ML estimates for real and hypothetical materials (not simulated directly)

ML-DFT-HSE06 gives WTa₄Ra₈SeO₂₄ in R3m a clamped-ion dielectric permittivity ε(∞) of 4.03.

ML-DFT-r2SCAN predicts that PdNa₂F₆ in P3̄m1 has a clamped-ion dielectric permittivity ε(∞) of 2.52.

ML-DFT-r2SCAN gives La₄Sb₂O₄Se₅ in P1 a clamped-ion dielectric permittivity ε(∞) of 7.98.

ML-DFT-r2SCAN predicts that PbPdB₂O₆ in R3̄ has a clamped-ion dielectric permittivity ε(∞) of 5.90.

ML-DFT-HSE06 gives Hf₂Ba₂Si₇O₂₀ in P6̄c2 a clamped-ion dielectric permittivity ε(∞) of 2.70.

ML-r2SCAN and r2SCAN+rVV10 predicts that CdBi2As2O9 in Cmc21 has a clamped-ion dielectric permittivity ε(∞) of 4.73.

ML-DFT-r2SCAN predicts that barium ditelluride (BaTe₂) in Pnnm has a r2SCAN electronic dielectric constant of 7.04.

ML-DFT-r2SCAN gives Zn₂Be₄Rb₆O₉ in P2₁/c a r2SCAN electronic dielectric constant of 2.86.

ML-DFT-HSE06 predicts that Si₂CO₂ in P1 has a clamped-ion dielectric permittivity ε(∞) of 3.35.

ML-r2SCAN+U and HSE06 gives BiCr₃B₄O₁₂ in R32 a clamped-ion dielectric permittivity ε(∞) of 4.08.

ML-r2SCAN+U and HSE06 predicts that CoSrP₂O₇ in P2₁/c has a clamped-ion dielectric permittivity ε(∞) of 2.74.

ML-DFT-r2SCAN predicts that copper niobium sulfide (Cu₃NbS₄) in P4̄3m has a clamped-ion dielectric permittivity ε(∞) of 6.07.

ML-DFT-r2SCAN predicts that RhAcO₃ in Pnma has a clamped-ion dielectric permittivity ε(∞) of 9.0.

ML-DFT-HSE06 gives CuLu₃O₅ in P3̄c1 a clamped-ion dielectric permittivity ε(∞) of 3.95.

ML-DFT-r2SCAN predicts that ordered AlAs₀.₅P₀.₅ in P3m1 has a clamped-ion dielectric permittivity ε(∞) of 7.82.

ML-DFT-HSE06 predicts that ZnBaRbIO₆ in R3̄m has a clamped-ion dielectric permittivity ε(∞) of 3.62.

ML-DFT-r2SCAN gives RbAsO3 in Cmce a r2SCAN electronic dielectric constant of 2.45.

ML-DFT-r2SCAN gives GaCdBaF₇ in P1̄ a clamped-ion dielectric permittivity ε(∞) of 2.41.

ML-DFT-HSE06 predicts that BaZn(SO4)2 in R-3 has a clamped-ion dielectric permittivity ε(∞) of 2.74.

ML-DFT-HSE06 predicts that La3Ge2O7Cl3 in P21 has a clamped-ion dielectric permittivity ε(∞) of 3.56.

ML-DFT-r2SCAN predicts that Ge₃O₄F₄ in P2/c has a r2SCAN electronic dielectric constant of 2.89.

ML-DFT-r2SCAN gives ZnMn₂ScPrO₁₁ in Pnma a clamped-ion dielectric permittivity ε(∞) of 5.09.

ML-DFT-HSE06 predicts that Bi₂Ag₂Fe₃MnO₁₀ in R3̄m has a clamped-ion dielectric permittivity ε(∞) of 5.86.

ML-DFT-r2SCAN predicts that Y4Sn3Ge2Sb6Se20 in P63/mmc has a r2SCAN electronic dielectric constant of 12.3.

ML-DFT-r2SCAN predicts that TlLiTe₂ in I4̄2d has a r2SCAN electronic dielectric constant of 8.4.

ML-r2SCAN and r2SCAN+rVV10 gives YGaTe2 in P3m1 a clamped-ion dielectric permittivity ε(∞) of 10.9.

ML-DFT-r2SCAN predicts that Au₂Hg₃In₂CdSe₈ in P321 has a r2SCAN electronic dielectric constant of 8.8.

ML-PBE0 gives Sr2SeO5 in I4mm a clamped-ion dielectric permittivity ε(∞) of 2.79.

ML-DFT-HSE06 gives La2BiNiO6 in P-1 a clamped-ion dielectric permittivity ε(∞) of 5.61.

ML-r2SCAN and r2SCAN+rVV10 predicts that Ba₂CsFrI₃Cl₃ in P2₁ has a clamped-ion dielectric permittivity ε(∞) of 2.86.

ML-DFT-r2SCAN predicts that Cu₄In₄Mg₂S₅O₅ in C2/c has a r2SCAN electronic dielectric constant of 7.22.

ML-r2SCAN+U+rVV10 and HSE06 gives FeC2O4·2H2O in C2/c a clamped-ion dielectric permittivity ε(∞) of 2.57.